Estimated by a model fitted to DFT

When Pna21 CdP2(110) on P63mc ZnO(11-20) is calculated with ML-r2SCAN+rVV10, the interface separation energy is 0.73 J m⁻².
When TbZn(110) covered by molybdenum monocarbide (11-20) is calculated with ML-r2SCAN+rVV10, the interface separation energy is 3.53 J m⁻².